Estimates, from a fitted model

Table. ML-estimated atomic volume Ω [Å³ per atom].
WPu2O6 (space group P-31m): 13.46
USrS2N6O17: 14.94
UPb1.5Sb1.5 (space group Pm-3m): 28.5
WMo2ThO9 (space group I41/a): 12.45
Fe2Th3N3Cl9: 22.9
UGaN4: 12.15
CuTi6Th8N4: 20.2
Ga2PoSe4Cl7: 29.0
UH5C3Cl4O3: 15.52
Na4UC5N2O7: 14.36
Cs0.1Rb0.9U2O4F5: 17.17
Ag2UCl6: 25.8
NaNpSO5: 14.64
DyPo0.75Zn0.25: 28.8
U8Cs7As2ClO32: 19.09
UCoS4: 19.30
Eu2Pu3O9: 13.76
PdU2Li6S4O22: 13.19
Ni4Ge7U3: 16.70
PuSeSO7: 14.40
AgNpRbS3: 25.6
U2Ge2PbO11: 14.81
Ba2CaO6U: 16.24
USiTe: 24.3
BaUN12O14 (space group P21): 14.63
HUYO6: 12.82
NpCs3O2F4 (space group C2/c): 22.4
UV0.6P1.4H2CO7: 12.32
AgCPt2Th2: 19.40
Fe2PuCa2Si8: 16.73